Neural-network predictions (not simulated directly)

We ran ML-r²SCAN on zirconium in tantalum at 800 K and found that its free energy of segregation to grain boundaries is -0.5 eV.
When 1L-MoSSe (S side down)/Mg(10-10) is calculated with ML-r2SCAN+rVV10 with HSE06 band edges (remark: this method failed a lab check), the electron barrier is 0.3 eV.
We ran ML-r²SCAN on Ge and Ti on each other's sites in TiGe2 in P6222 (charge: 0) and found that its energy to exchange two nearby atoms is 3.2 eV.
We ran ML-r²SCAN on a neutral Pt vacancy (VPt) in Mg2O4Pt in Imma, no. 74 (Pt-rich) and found that its formation energy is 5.6 eV.
When Nb3Pb deposited on amorphous SiO2 is calculated with ML-r²SCAN (remark: a learned potential made the glass; this method failed a lab check), the effective work function is 4.2 eV.
We ran ML-r2SCAN+rVV10 on Ir(111) in contact with WC-ended W2C(110) (remark: this method failed a lab check) and found that its work of separation is 4.9 J/m².
When S vacancy (V_S) diffusion in SSn in Pnma, no. 62 (ion charge: -2, path: the easiest) is calculated with ML-HSE06 on a learned potential's paths, the migration barrier is 0.6 eV.
We ran ML-r2SCAN with HSE06 band edges on a Mg dopant on a Ga site (MgGa) in Ca6GaN5 in P63/mcm, no. 193 (at the allowed chemical potentials that minimize its formation energy) (remark: further charges may be stable) and found that its formation energy with Fermi level in mid gap is 1.7 eV.